Q: What does ML-DFT (r2SCAN) give for NbZn3 (space group Pm-3m) (remark: without LO-TO splitting)?
A: The highest Γ-point phonon frequency is 243 1/cm.

Task: estimate the ML-HSE06+SOC result for the junction between Si₁₋ₓGeₓ (x = 0.96875) and InAs₁₋ₓSbₓ (x = 0.4375), pseudomorphic on InAs₀.₅P₀.₅(001) (remark: this method failed a lab check).
Answer: valence band step from InAs₀.₅₆₂₅Sb₀.₄₃₇₅ to Si₀.₀₃₁₂₅Ge₀.₉₆₈₇₅ 0.1 eV

Q: What does ML-r2SCAN+rVV10 with HSE06 band edges give for Ti(101̄0) on top of PbClF(001) (remark: this method failed a lab check)?
A: The ΦBn is 1.0 eV.

Task: estimate the ML-DFT (r2SCAN) result for Al2Sn3S7 (space group P21/m) (remark: without LO-TO splitting).
Answer: highest Γ-point phonon frequency 459 1/cm